| Crystal | Symmetry | Case | Theory | Remark | Result |
|---|---|---|---|---|---|
| TaC/Ge(111) Schottky junction | - | - | ML-r2SCAN | - | interface energy 1.30 J/m² |
| thallium metaphosphate | P-42_1c | - | ML-r2SCANh | - | static permittivity 13.8 |
| Au2Pb on InAs(110) | - | - | ML-r2SCAN with HSE06 band edges | this method failed a lab check | electron barrier -0.27 eV |
| CoIr | P4/mmm | - | ML-PBEsol | - | phonon-limited resistivity at 300 K 11.4 μΩ cm |
| Ru2Si3 | Pbcn | B on Si's site | ML-r2SCAN with HSE06 band edges | further charges may be stable | transition level above valence band (0/-1) 0.00 eV |
| tetragonal GeO2(110) with an orthorhombic SiS2(110) overlayer | - | - | ML-r2SCAN+rVV10 with HSE06 band edges | - | valence offset (film less substrate) 2.40 eV |
| Mg2Ni7Sn2 | C2/m | - | ML-r2SCAN | - | energy of formation -0.11 eV/atom |
| Ti2N | Fd-3m | (100) surface | ML-r2SCAN | - | surface energy 1.92 J/m2 |
| CuZn(110)/monolayer SnO contact | - | - | ML-r2SCAN+rVV10 with HSE06 band edges | this method failed a lab check | electron barrier 1.44 eV |
| Y2Pd5Pt5 | Pmmm | - | ML-r2SCAN | - | estimated band gap 0.00 eV |
| Cr2MoO9Ra3 | I422 | - | ML-r2SCAN+U | without LO-TO splitting | top optical phonon 746 cm-1 |
| BeTe2Zn | I-42d | Zn vacancy migration, ion charge: 2, path: the easiest | ML-r2SCAN on a learned potential's paths | - | migration barrier 1.06 eV |
| FeIn | P6/mmm | (0001) surface plane | ML-RPBE | - | adsorption energy of CO by RPBE -1.49 eV |
| R-3m NaYS2(0001) on R-3m YOF(0001) | - | - | ML-r2SCAN+rVV10 | this method failed a lab check | work of separation 0.37 J/m² |
| OTl2Zr6 | Fm-3m | - | ML-r2SCAN | - | bulk modulus 119 GPa |
| 52.8SiO2·34.8MgO·12.4Al2O3 glass | - | - | ML-r2SCAN | a learned potential made the glass | static dielectric constant 6.57 |
| La3Ni2S12Sc5 | Fmm2 | - | ML-HSE06 with spin-orbit coupling | - | estimated band gap 1.25 eV |
| NbSi2/β-Ga2O3(100) Schottky junction | - | - | ML-r2SCAN with HSE06 band edges | this method failed a lab check | electron barrier 0.41 eV |
| 44HfO2·19Y2O3·36.9ZrO2 glass | - | - | ML-r2SCAN+rVV10 | a learned potential made the glass | density 6.90 g/cm³ |
| NbO6V2 | P-42m | O vacancy migration, path: the easiest | ML-r2SCAN on a learned potential's paths | - | migration barrier 0.64 eV |
| LiBiZnF6 | P-31c | - | ML-r2SCAN | - | static permittivity 14.8 |
| GaMo15Nb16 | Immm | - | ML-r2SCAN | - | energy of formation -0.11 eV/atom |
| Fe3Se | P4/nmm | - | ML-r2SCAN | - | estimated band gap 0.00 eV |
| AlSi3Y4 | Pmm2 | - | ML-r2SCAN | - | shear modulus 63 GPa |
| Ba3CeP6Th2 | C2/m | - | ML-r2SCAN+rVV10 | - | mean electron mass 6.3 m_e |
| Cu2Ti5 | P4/mbm | Ti/Cu site exchange, charge: 0 | ML-r2SCAN | - | energy to exchange two nearby atoms 1.16 eV |
| F6InTi | P-1 | - | ML-HSE06 | - | estimated band gap 2.95 eV |
| face-centered cubic Al(100) on a rhombohedral KLaO2(0001) substrate, fit 2 | - | - | ML-r2SCAN+rVV10 | this method failed a lab check | work of separation 0.32 J/m² |
| Si21Sb21S58 glass | - | - | ML-r2SCAN | a learned potential made the glass | static dielectric constant 9.1 |
| cubic Si(100) with a cubic Rb2Se(111) overlayer, fit 3 | - | - | ML-r2SCAN+rVV10 with HSE06 band edges | - | valence offset (film less substrate) -1.23 eV |
| amorphous Ge22Ga9Te54Se15 | - | - | ML-r2SCAN+rVV10 | a learned potential made the glass | density 5.21 g/cm³ |
| CaF3Na3O | P4/mmm | - | ML-r2SCAN+rVV10 | - | energy of formation -3.00 eV/atom |